Estimates for ideal, clean interfaces

With ML-estimated r2SCAN+rVV10, we obtain for a film of L12 NbRh<sub>3</sub>(100) on hexagonal Be(0001) an interfacial work of separation of 4.83 J/m2. Calculations on a film of cubic BeSe(100) on SiC(110) (F-43m) with ML-estimated r2SCAN+rVV10 yield an interfacial work of separation of 1.25 J/m2. With ML-estimated r2SCAN+rVV10, we obtain for an Os(0001)/zircon-type YVO<sub>4</sub>(110) stack (remark: this method failed a lab check: a work of adhesion's change between two substrates) an interfacial work of separation of 1.08 J/m2. With ML-estimated r2SCAN+rVV10, we obtain for Pm-3m CoAl(110) on I4/mcm Mo5Ge3(110) an interfacial work of separation of 3.67 J/m2.